Surrogate-model predictions

estimated HSE06 predicts that Al substituting for W paired with a vacant W site in 2H-WS2 [P63/mmc] (remark: shallow levels aren't counted) has a position of the -1/-2 level above the VBM of 0.56 eV.
ML-predicted HSE06 gives mobile interstitial Ti in the +1 charge state in wurtzite AlN a migration barrier of 2.1 eV.